Estimates, from a fitted model

Columns: ML-estimated band gap [eV]; ML-estimated bulk modulus [GPa]; ML-estimated formation enthalpy [eV/atom]; ML-estimated Debye θ [K]
Lu₀.₆Gd₀.₄VO₄: 3.6 134 -3.14 396
V₅Bi₂Pd₂Se₁₀: 0.28 68 -0.66 200
Cs1.88Na0.12O2: 2.8 25.9 -1.27 145
LiDyRb₂Cl₆: 7.1 22.4 -2.44 204
Rb0.9Cs0.1CuZrSe3: 0.9 36.6 -1.28 196
Mn₄As₂Br₂.₉₂I₀.₀₈: 2.1 24.9 -0.73 189
NaGaS2 (space group C2/c): 3.6 35.5 -1.18 269
Sc(AgTe)₃: 0.45 43.7 -0.56 160
Ba₂Zn₀.₉₂Cd₀.₀₈S₃: 3.2 48.3 -1.95 251
AgRhS₁.₈Se₀.₂: 1.0 89 -0.38 223
Al₀.₁Cd₀.₆₈Sb₀.₃₂Te₀.₉: 1.1 29.2 -0.37 161
Li₀.₇₇Ag₀.₂₃AlSe₂: 3.3 42.0 -1.14 253
Zn₀.₀₇In₀.₉₃Se₀.₀₇P₀.₉₃: 1.4 67 -0.37 294
Ag₂Mo₄(TeO₆)₃: 2.8 53 -1.50 283
LaCr0.91Mg0.09O3: 3.1 184 -3.20 525
Cs₀.₀₈Rb₀.₉₂H: 4.6 10.3 -0.27 179